A dilute As solute in Zn (Fm-3m) was studied in ML-DFT-r2SCAN, where its enthalpy of solution from the pure element equals 0.72 eV. Within ML-DFT-r2SCAN, a dilute Fe solute in ruthenium metal (P63/mmc, hexagonal) is found to have an enthalpy of solution from the pure element of 0.42 eV.